Learned estimates of DFT results

formula	space group	method	result
Mn21Tm7ErLi3	Pm-3m	ML-r²SCAN	solar energy absorption of an opaque layer 45.9 %
SnPt12In3	P4/mmm	ML-r²SCAN	E_form (SOC) -0.39 eV per atom